Estimated by a model fitted to DFT

{"formula": "baddeleyite-type HfO2", "case": "nearest-neighbor C_i–Sn_Hf pair", "xc": "ML-DFT-HSE06", "remark": "shallow levels aren't counted", "(+2/+1) defect level above the top of the valence band [eV]": 2.96}